Machine-learning estimates, not calculations

According to surrogate r2SCAN+rVV10, ruthenium aluminide (110) bonded to paratellurite-structured tellurium dioxide (101) (remark: this method failed a lab check: a work of adhesion's change between two substrates) has a work of interfacial separation per unit area of 1.25 J m-2. At the surrogate r2SCAN+rVV10 level, gold (001) bonded to FeB-structured hafnium monosilicide (210) (remark: this method has passed no lab check, and failed one on pairs that react) shows a work of interfacial separation per unit area of 2.75 J m-2.